crystal & space group & case & method & remark & result \\
\hline
O1 Sb1 Zr1 & #59 & (102)-oriented surface & ML-RPBE & - & RPBE adsorption energy of C 3.38 eV \\
C4H8Br4Si & #114 & - & ML-r2SCAN+rVV10 & - & electron effective mass m* 1.46 m_e \\
Mg1 Te2 Zn1 & #115 & - & ML-r²SCAN & - & direction-averaged phonon thermal conductivity of the isotopically pure crystal at 300 K from the Boltzmann transport equation with r2SCAN 12.6 W/mK \\
Mg1 Mn1 O3 & #63 & - & ML-r2SCAN+U & - & hole effective mass 2.58 m_e \\
Ni (111) on top of WC-terminated W2C (110) & - & - & ML-r2SCAN+rVV10 & this method failed a lab check & work of separation W_sep 4.41 J/m^2 \\
a-Ti17.3Hf16O66.7 & - & - & ML-r2SCAN with HSE06's shift & a learned potential made the glass; this method failed a lab check & estimated Tauc gap 4.17 eV \\
Al1 Fe6 Zr5 & #71 & - & ML-r²SCAN & - & Drude plasma frequency 3.10 eV \\
Lu1 O4 Ta1 & #15 & W replacing Ta (WTa) & ML-r2SCAN with HSE06 band edges & further charges may be stable & trap level Et − Ev (+/0) 3.86 eV \\